Approximate values from a learned model for materials that may not exist (not calculations):

Cu2GaAlS4 in I-42m / ML-HSE06 hybrid DFT / high-frequency dielectric constant 5.90
Ge2MoW3O16 in P21 / ML-HSE06 hybrid DFT / high-frequency dielectric constant 4.40
calcium titanate (CaTiO3) in P4mm / ML-r2SCAN meta-GGA / high-frequency dielectric constant 5.20
LiSrBi in Pnma / ML-r2SCAN meta-GGA / high-frequency dielectric constant ε_∞ (r2SCAN) 9.9
LiMg6ScO8 in P4/mmm / ML-HSE06 hybrid DFT / high-frequency dielectric constant 3.19
Ba3RaAs8O24 in P-1 / ML-r2SCAN meta-GGA / high-frequency dielectric constant 3.07
Ba2MgMn3O6 in Fmmm / ML-r2SCAN meta-GGA / high-frequency dielectric constant 4.58
Sr3CuTa2O9 in C2/m / ML-r2SCAN meta-GGA / high-frequency dielectric constant 4.64
KTeOF3 in P21 / ML-HSE06 hybrid DFT / high-frequency dielectric constant 2.28
K8NaRb7Bi8Cl40 in C2 / ML-r2SCAN meta-GGA / high-frequency dielectric constant ε_∞ (r2SCAN) 2.94
Sr5Sn2N6 in Pbam / ML-r2SCAN and r2SCAN+rVV10 / high-frequency dielectric constant 6.03
RaSr3Mn4O12 in R-3m / ML-HSE06, on the structure from r2SCAN / high-frequency dielectric constant 6.24